Within ML-r²SCAN with HSE06 band edges, a LaPd5/silicon (110) stack, with Ca segregation (remark: this method failed a lab check) is found to have an n-type SBH of 0.58 eV.
Ti2Ga on GaSb(001) was studied in ML-r²SCAN with HSE06 band edges (remark: this method failed a lab check), where its n-type SBH equals 0.44 eV.
Within ML-r²SCAN with HSE06 band edges, ZrIr2 on O-terminated diamond(001) (remark: this method failed a lab check) is found to have an n-type SBH of 3.64 eV.
a TaPt3/indium phosphide (100) stack was studied in ML-r²SCAN with HSE06 band edges (remark: this method failed a lab check), where its n-type SBH equals 0.41 eV.
Within ML-r²SCAN with HSE06 band edges, a CaPb3/cadmium sulfide (000-1) stack (remark: this method failed a lab check) is found to have an n-type SBH of -0.03 eV.
an YGa2/gallium antimonide (100) stack was studied in ML-r²SCAN with HSE06 band edges (remark: this method failed a lab check), where its n-type SBH equals 0.23 eV.
Within ML-r²SCAN with HSE06 band edges, an AgZn/gallium nitride (10-10) stack (remark: this method failed a lab check) is found to have an n-type SBH of 1.24 eV.
Within ML-r²SCAN with HSE06 band edges, TiSi2 on AlN(000-1) (remark: this method failed a lab check) is found to have an n-type SBH of 2.17 eV.
Within ML-r²SCAN with HSE06 band edges, ZrN on InGaAs2(110) (remark: this method failed a lab check) is found to have an n-type SBH of -0.10 eV.
Within ML-r²SCAN with HSE06 band edges, a nickel germanide/β-Ga2O3 (-201) stack (remark: this method failed a lab check) is found to have an n-type SBH of 0.61 eV.
Zr3Au on InP(110) was studied in ML-r²SCAN with HSE06 band edges (remark: this method failed a lab check), where its n-type SBH equals 0.31 eV.
Within ML-r²SCAN with HSE06 band edges, a gadolinium disilicide/germanium (110) stack (remark: this method failed a lab check; 4f levels left out) is found to have an n-type SBH of 0.61 eV.